1. GeMg5Ni7O42Ti13 (P1, no. 1): ML-r2SCAN meta-GGA electronic permittivity by r2SCAN 6.19
2. amorphous Fe58B29Ta13: ML-r2SCAN meta-GGA (remark: a learned potential made the glass; the modulus is about 15% above a fully relaxed glass's) Young's modulus 199 GPa
3. Sn22.7Ti10.7O66.7 glass: ML-r²SCAN+rVV10 (remark: a learned potential made the glass) Young's modulus 126 GPa
4. Hf32.6Lu4.5Al3.7O22.5N36.7 glass: ML-r²SCAN+rVV10 (remark: a learned potential made the glass) Young's modulus 162 GPa
5. W (110) on ZnO (10−10): ML-r²SCAN+rVV10 with HSE06 band edges electron barrier -0.18 eV
6. Ge4ThZr6 (R-3m, no. 166), (0001) facet: ML-RPBE adsorption energy of O by RPBE -3.15 eV
7. ZnAlScSe glass (atomic ratio Zn:Al:Sc:Se = 50:12:4:34): ML-r²SCAN+rVV10 (remark: a learned potential made the glass) formation energy -0.59 eV/atom
8. SiTi4Zn (P4/mcc, no. 124), (112) facet: ML-r2SCAN meta-GGA work function 3.70 eV
9. Ga9Ir2MnRu7Ti (P3_121, no. 152): ML-HSE06 hybrid DFT estimated band gap 0.00 eV
10. Ba2CaRuSb3 (P-3m1, no. 164): ML-r2SCAN meta-GGA estimated band gap 0.00 eV
11. Mg0.25Zn0.75O/In0.25Ga0.75N on GaN(0001): ML-HSE06 with spin–orbit coupling (remark: this method failed a lab check) electron barrier from the first layer into the second -0.65 eV
12. Li2NiS10SrW4 (Pnma, no. 62), (102) facet: ML-r2SCAN meta-GGA ionization potential 4.35 eV
13. Sr3Zn4 (I4/mmm, no. 139): ML-r2SCAN meta-GGA plasma frequency 3.96 eV
14. LiCuHgSnTe4 (I-4), interstitial H: an ML model of the study of a defect (r²SCAN, against HSE06's band edges) (remark: further charges may be stable) defect's formation energy in mid-gap, under the growth that favours it 1.49 eV
15. TiTa2 (P21/m), (210) surface: ML-r²SCAN+rVV10 work function 4.66 eV
16. AlGaP (Al content 81.25%)/AlP, pseudomorphic on GaAs0.125P0.875(001): ML-HSE06 with spin–orbit coupling (remark: this method failed a lab check) hole barrier from the first layer into the second 0.12 eV